# Machine-learning estimates for possibly hypothetical materials (not calculations)

Q: What does ML-r²SCAN+rVV10 with HSE06 band edges give for cubic strontium oxide (100) covered by trigonal SrMg₂Sb₂(0001), lattice match 2?
A: The valence band step from the substrate to the film is 2.90 eV.

Task: estimate the ML-r²SCAN+rVV10 with HSE06 band edges result for rock-salt potassium hydride (110) covered by orthorhombic TlAgTe(100).
Answer: valence band step from the substrate to the film 1.58 eV

Task: estimate the ML-r²SCAN+rVV10 with HSE06 band edges result for cubic indium arsenide (110) covered by tetragonal yttrium phosphate (100), lattice match 2.
Answer: valence band step from the substrate to the film -3.79 eV

Task: estimate the ML-r²SCAN+rVV10 with HSE06 band edges result for cubic lanthanum aluminate (100) covered by cubic strontium fluoride (111).
Answer: valence band step from the substrate to the film -3.19 eV

Q: What does ML-r²SCAN+rVV10 with HSE06 band edges give for trigonal magnesium chloride (0001) covered by titanium dioxide (100) [P4₂/mnm]?
A: The valence band step from the substrate to the film is 0.55 eV.

Q: What does ML-r²SCAN+rVV10 with HSE06 band edges give for tetragonal magnesium fluoride (110) covered by cubic sodium selenide (111)?
A: The valence band step from the substrate to the film is 6.08 eV.

Task: estimate the ML-r²SCAN+rVV10 with HSE06 band edges result for cubic potassium chloride (110) covered by cubic indium phosphide (110).
Answer: valence band step from the substrate to the film 3.21 eV

Q: What does ML-r²SCAN+rVV10 with HSE06 band edges give for cubic copper(I) bromide (110) covered by orthorhombic AlInN₂(100) [wurtzite (11-20)]?
A: The valence band step from the substrate to the film is -0.90 eV.

Q: What does ML-r²SCAN+rVV10 with HSE06 band edges give for BaTa₄O₁₁(112̄0) [P6₃22] covered by trigonal hafnium disulfide (0001)?
A: The valence band step from the substrate to the film is 0.91 eV.

Task: estimate the ML-r²SCAN+rVV10 with HSE06 band edges result for R-3m KErS2(10-11) on Pm-3m SrTiO3(100) (remark: 4f levels left out).
Answer: valence band step from the substrate to the film 1.42 eV

Task: estimate the ML-r²SCAN+rVV10 with HSE06 band edges result for FeInSe₂(110) [I4̄2d] covered by cubic potassium hexachloroplatinate (100), lattice match 2.
Answer: valence band step from the substrate to the film -1.90 eV

Q: What does ML-r²SCAN+rVV10 with HSE06 band edges give for monoclinic indium tantalate (010) covered by cubic silver chloride (100)?
A: The valence band step from the substrate to the film is 1.32 eV.

Task: estimate the ML-r²SCAN+rVV10 with HSE06 band edges result for rhombohedral La₂GeI₂(0001) covered by cubic strontium fluoride (110).
Answer: valence band step from the substrate to the film -3.58 eV

Task: estimate the ML-r²SCAN+rVV10 with HSE06 band edges result for cubic indium arsenide (100) covered by silicon carbide (100) [F4̄3m].
Answer: valence band step from the substrate to the film -1.01 eV

Q: What does ML-r²SCAN+rVV10 with HSE06 band edges give for R-3m Bi2Se3(0001) on I-42d CuInS2(110)?
A: The valence band step from the substrate to the film is -0.37 eV.

Q: What does ML-r²SCAN+rVV10 with HSE06 band edges give for Pnma Mg2SiO4(101) on R-3 MgPSe3(0001)?
A: The valence band step from the substrate to the film is 0.15 eV.

Task: estimate the ML-r²SCAN+rVV10 with HSE06 band edges result for BaNaAs(112̄0) [P6₃/mmc] covered by α-Cr₂O₃(0001), lattice match 3.
Answer: valence band step from the substrate to the film -2.66 eV

Task: estimate the ML-r²SCAN+rVV10 with HSE06 band edges result for trigonal silica(101̄0) covered by rhombohedral yttrium oxyfluoride (0001).
Answer: valence band step from the substrate to the film 1.17 eV

Q: What does ML-r²SCAN+rVV10 with HSE06 band edges give for cubic barium selenide (100) covered by orthorhombic thallium iodide (010)?
A: The valence band step from the substrate to the film is 0.01 eV.

Q: What does ML-r²SCAN+rVV10 with HSE06 band edges give for rhombohedral Sb₂Te₂Se(0001) covered by cubic cadmium telluride (100)?
A: The valence band step from the substrate to the film is 0.07 eV.

Q: What does ML-r²SCAN+rVV10 with HSE06 band edges give for tetragonal Ga₂AsP(100) [zincblende (110)] covered by monoclinic SrBi₂O₄(100)?
A: The valence band step from the substrate to the film is -1.94 eV.

Task: estimate the ML-r²SCAN+rVV10 with HSE06 band edges result for half-Heusler ZrCoBi(110) covered by P-AuBr(001), lattice match 2.
Answer: valence band step from the substrate to the film -0.58 eV

Q: What does ML-r²SCAN+rVV10 with HSE06 band edges give for indium monoselenide (0001) [P6̄m2] covered by hexagonal gallium nitride (101̄0)?
A: The valence band step from the substrate to the film is -0.55 eV.

Task: estimate the ML-r²SCAN+rVV10 with HSE06 band edges result for Pnma CaSc2O4(100) on Fd-3m Si(110), fit 4.
Answer: valence band step from the substrate to the film -2.61 eV

Q: What does ML-r²SCAN+rVV10 with HSE06 band edges give for C2/c SrSiO3(10-1) on I4/mmm Ba2ZrO4(001)?
A: The valence band step from the substrate to the film is -2.07 eV.

Q: What does ML-r²SCAN+rVV10 with HSE06 band edges give for Fd-3m CoAl2O4(111) on Fm-3m Mg2Sn(111)?
A: The valence band step from the substrate to the film is -3.02 eV.

Task: estimate the ML-r²SCAN+rVV10 with HSE06 band edges result for cubic hafnium oxide (111) covered by double perovskite tricalcium tungstate (101̄).
Answer: valence band step from the substrate to the film -0.45 eV

Task: estimate the ML-r²SCAN+rVV10 with HSE06 band edges result for monoclinic boron carbide (010) covered by orthorhombic Ca₃VN₃(001).
Answer: valence band step from the substrate to the film 0.34 eV

Task: estimate the ML-r²SCAN+rVV10 with HSE06 band edges result for orthorhombic germanium monosulfide (001) covered by cubic rubidium bromide (100).
Answer: valence band step from the substrate to the film -1.71 eV

Task: estimate the ML-r²SCAN+rVV10 with HSE06 band edges result for trigonal lanthanum oxysulfide (0001) covered by scheelite-type zirconium germanate (112), lattice match 3.
Answer: valence band step from the substrate to the film -1.34 eV

Q: What does ML-r²SCAN+rVV10 with HSE06 band edges give for Fm-3m LaN(100) on P42/mnm SnO2(100)?
A: The valence band step from the substrate to the film is 3.31 eV.

Q: What does ML-r²SCAN+rVV10 with HSE06 band edges give for titanium dioxide (100) [P4₂/mnm] covered by tetragonal copper gallium diselenide (110)?
A: The valence band step from the substrate to the film is 2.59 eV.